Machine-learning estimates, not calculations

formula, theory, remark, result
P-3m1 MgBr2(0001) on C2/m Gd3BiO3(20-1), ML-estimated r²SCAN+rVV10, -, work of interfacial separation 0.73 J/m^2
I4/mmm TiH2(101) on Cmcm TaB(010), ML-estimated r²SCAN+rVV10, -, work of interfacial separation 3.71 J/m^2
Cd (0001)–Pd2Si (11−21) interface, ML-estimated r²SCAN+rVV10, "this method has passed no lab check, and failed one on pairs that react", work of separation (WoS) 1.78 J/m^2
Ni3Si (110)/Pd2B (110) junction, ML-estimated r²SCAN+rVV10, -, work of interfacial separation 3.94 J/m^2
NbP (103)/PtSi (101) junction, ML-estimated r²SCAN+rVV10, -, work of interfacial separation 2.18 J/m^2
Mo3Ga (111)/Nb (100) junction, ML-estimated r²SCAN+rVV10, -, work of interfacial separation 4.77 J/m^2
Immm Ti3B4(001) on P63/mmc GaS(0001), ML-estimated r²SCAN+rVV10, this method failed a lab check: work of separation, work of interfacial separation 1.38 J/m^2
ε-GaSe (0001)/RbLuSe2 (10-14) junction, ML-estimated r²SCAN+rVV10, -, work of interfacial separation 0.27 J/m^2
Pnma Ni2Si(001) on Pnnm FeP2(001), ML-estimated r²SCAN+rVV10, this method failed a lab check: work of separation, work of interfacial separation 3.64 J/m^2
Ca (111)/CaCO3 (0001) junction, ML-estimated r²SCAN+rVV10, this method failed a lab check: work of separation, work of interfacial separation 0.88 J/m^2
Cr (110)/CoSi2 (110) junction, ML-estimated r²SCAN+rVV10, -, work of interfacial separation 4.08 J/m^2
ZrRh3 (100)/CuGaO2 (01-12) junction, ML-estimated r²SCAN+rVV10, this method failed a lab check: work of separation, work of interfacial separation 2.03 J/m^2
Co2MnSi (211)/Pt (100) junction, ML-estimated r²SCAN+rVV10, -, work of interfacial separation 4.62 J/m^2
Sb (0001)–N-ended MoN (11−20) interface, ML-estimated r²SCAN+rVV10, "this method has passed no lab check, and failed one on pairs that react", work of separation (WoS) 0.4 J/m^2
Ibam Ti6Ge5(010) on I4/mmm Ba4As2O(001), ML-estimated r²SCAN+rVV10, this method failed a lab check: work of separation, work of interfacial separation 1.05 J/m^2
I4/mmm SrGa4(101) on Im-3m W(100), ML-estimated r²SCAN+rVV10, -, work of interfacial separation 3.82 J/m^2